Q: What does ML-r²SCAN give for Cu₂SnF₈ (P-1)?
A: The r2SCAN gap without SOC is 1.67 eV.

Task: estimate the ML-r²SCAN result for KCuPdSe₅ (R3).
Answer: r2SCAN gap without SOC 0.88 eV

Task: estimate the ML-r²SCAN result for K₄AcCdSbH₆ (P-1).
Answer: r2SCAN gap without SOC 1.94 eV

Task: estimate the ML-r²SCAN result for H37C28SN7O6 (P-1).
Answer: r2SCAN gap without SOC 2.48 eV

Task: estimate the ML-r²SCAN result for Ag₃TaF₈ (P4₁22).
Answer: r2SCAN gap without SOC 2.60 eV

Task: estimate the ML-r²SCAN result for Y₃NbO₄Te₂F₂ (Pnma).
Answer: r2SCAN gap without SOC 1.01 eV

Q: What does ML-r²SCAN give for C₁₃H₂₀O₃ (P-1)?
A: The r2SCAN gap without SOC is 4.33 eV.

Task: estimate the ML-r²SCAN result for C₈H₂₀N₂O₂Se (C2/c).
Answer: r2SCAN gap without SOC 4.39 eV

Q: What does ML-r²SCAN give for C₁₂H₂₈Cs₂MgN₁₂O₂₂ (P-1)?
A: The r2SCAN gap without SOC is 4.56 eV.

Task: estimate the ML-r²SCAN result for Rb₃Lu₂Br₉ (R-3c).
Answer: r2SCAN gap without SOC 4.62 eV

Q: What does ML-r²SCAN give for KAgF₄ (I4/mcm)?
A: The r2SCAN gap without SOC is 2.18 eV.

Q: What does ML-r²SCAN give for TlSeS₂ (P1)?
A: The r2SCAN gap without SOC is 1.05 eV.

Q: What does ML-r²SCAN give for HfOSe (P213)?
A: The r2SCAN gap without SOC is 2.82 eV.

Q: What does ML-r²SCAN give for Ca₄GeSe₃S₃ (R-3)?
A: The r2SCAN gap without SOC is 1.70 eV.

Task: estimate the ML-r²SCAN result for Ca₄OF₆ (P6₃mc).
Answer: r2SCAN gap without SOC 5.68 eV

Task: estimate the ML-r²SCAN result for ordered Cd₀.₇₅Zn₀.₂₅Br₂ (R-3m).
Answer: r2SCAN gap without SOC 3.28 eV

Task: estimate the ML-r²SCAN result for C₁₂H₁₂Br₄N₂O₄ (C2/c).
Answer: r2SCAN gap without SOC 3.73 eV

Q: What does ML-r²SCAN give for C₁₆H₂₀S₂ (C222₁)?
A: The r2SCAN gap without SOC is 3.39 eV.

Q: What does ML-r²SCAN give for BaRaPo₂O₆ (Imma)?
A: The r2SCAN gap without SOC is 1.20 eV.

Task: estimate the ML-r²SCAN result for ordered Mg₀.₅Cd₀.₅Te₀.₂₅S₀.₇₅ (C2).
Answer: r2SCAN gap without SOC 2.20 eV

Task: estimate the ML-r²SCAN result for MgO2 (Cc).
Answer: r2SCAN gap without SOC 4.09 eV

Task: estimate the ML-r²SCAN result for CsZr₂I₉ (P2/c).
Answer: r2SCAN gap without SOC 1.94 eV

Task: estimate the ML-r²SCAN result for C₂₄H₃₀Cl₄V₄O₂ (P-1).
Answer: r2SCAN gap without SOC 1.81 eV

Q: What does ML-r²SCAN give for TaO₂Cl (Pnma)?
A: The r2SCAN gap without SOC is 3.17 eV.